These calculated values have been blurred a little, so none is exact.

With approximate HSE06+SOC, the valence band step from InAs₀.₃₁₂₅P₀.₆₈₇₅ to In₀.₈₁₂₅Ga₀.₁₈₇₅P for the InₓGa₁₋ₓP (x = 0.8125)–InAs₁₋ₓPₓ (x = 0.6875) heterointerface, (001) orientation, at the in-plane lattice constant of InP is about -0.24 eV.
Here the valence band step from AlAs₀.₁₈₇₅Sb₀.₈₁₂₅ to In₀.₁₈₇₅Ga₀.₈₁₂₅Sb for the InₓGa₁₋ₓSb (x = 0.1875)–AlAs₁₋ₓSbₓ (x = 0.8125) heterointerface, (001) orientation, at the in-plane lattice constant of InAs is given by approximate HSE06+SOC as about 0.62 eV.
With approximate dielectric-dependent hybrid+SOC, the valence band step from Ba₀.₅Sr₀.₅ZrO₃ to LaYO₃ for the LaYO₃–BaₓSr₁₋ₓZrO₃ (x = 0.5) heterointerface, (001) orientation, at the in-plane lattice constant of Ba₀.₅Sr₀.₅ZrO₃ is about 0.37 eV.
For a system consisting of KTa0.75Nb0.25O3/SrSnO3 on SrHfO3(001), the approximate dielectric-dependent hybrid+SOC valence band step from SrSnO₃ to KTa₀.₇₅Nb₀.₂₅O₃ is 0.67 eV.
For the InₓGa₁₋ₓSb (x = 0.3125)–HgₓMg₁₋ₓSe (x = 0.0625) heterointerface, (110) orientation, at the in-plane lattice constant of InAs, the valence band step from Hg₀.₀₆₂₅Mg₀.₉₃₇₅Se to In₀.₃₁₂₅Ga₀.₆₈₇₅Sb expected from approximate HSE06+SOC is about 2.2 eV.
The approximate HSE06+SOC prediction for the valence band step from In₀.₆₂₅Al₀.₃₇₅As₀.₁₈₇₅P₀.₈₁₂₅ to InP of the InP–In₀.₆₂₅Al₀.₃₇₅As₀.₁₈₇₅P₀.₈₁₂₅ heterointerface, (001) orientation, at the in-plane lattice constant of InP is -0.16 eV.
In the case of the In₀.₁₂₅Al₀.₀₆₂₅Ga₀.₈₁₂₅As–AlAs heterointerface, (110) orientation, at the in-plane lattice constant of GaAs, the valence band step from AlAs to In₀.₁₂₅Al₀.₀₆₂₅Ga₀.₈₁₂₅As from approximate HSE06+SOC is 0.63 eV.
For the Cd₀.₅Mg₀.₅S₀.₄₃₇₅Se₀.₅₆₂₅–HgₓCd₁₋ₓS (x = 0.625) heterointerface, (001) orientation, at the in-plane lattice constant of Zn₀.₀₆₂₅Mg₀.₉₃₇₅Se, the valence band step from Hg₀.₆₂₅Cd₀.₃₇₅S to Cd₀.₅Mg₀.₅S₀.₄₃₇₅Se₀.₅₆₂₅ at the approximate HSE06+SOC level of theory is about -0.38 eV.
The valence band step from MgS₀.₃₁₂₅Te₀.₆₈₇₅ to Hg₀.₁₈₇₅Cd₀.₈₁₂₅Se that approximate HSE06+SOC assigns to Hg0.1875Cd0.8125Se/MgS0.3125Te0.6875 on Hg0.1875Cd0.8125Se(001) is -0.1 eV.
